{"compound": "amorphous Ti0.9Si0.1O2 on monolayer MoTe2", "method": "ML-r2SCAN with hybrid band edges", "remark": "a learned potential made the glass; this method failed a lab check", "ΔEc (barrier for electrons) [eV]": -0.06}
{"compound": "BeNH", "space_group": "P4/nmm", "system": "neutral Be vacancy, Be-rich", "method": "ML-r²SCAN", "formation enthalpy [eV]": 5.34}
{"compound": "amorphous Ta71As22Ga7 oxide", "method": "ML-r2SCAN+rVV10", "remark": "a learned potential made the glass", "gravimetric density [g/cm^3]": 6.59}
{"compound": "Ge2N", "space_group": "C2", "method": "ML-r²SCAN", "electron-phonon resistivity at 300 K [μΩ·cm]": 39.1}
{"compound": "CeO2", "space_group": "Fm-3m, cubic", "system": "H_i", "method": "ML-HSE", "remark": "further charges may be stable", "(+/0) CTL above the VBM [eV]": 2.95}
{"compound": "ZnSc2Se4", "space_group": "Pnma", "system": "interstitial H", "method": "an ML model of the study of a defect (r2SCAN+rVV10, against HSE06's band edges)", "remark": "further charges may be stable", "defect formation energy at mid-gap under the most favorable growth conditions [eV]": 1.75}
{"compound": "HgIrO3", "space_group": "Pnma, orthorhombic", "system": "Hg–Ir antisite pair, charge: 0", "method": "ML-r²SCAN", "antisite pair formation energy (nearby sites) [eV]": 2.06}
{"compound": "K3CdSnSBr5Cl3", "space_group": "C2/c, monoclinic", "method": "ML-r2SCAN+rVV10", "hole effective mass [m0]": 4.7}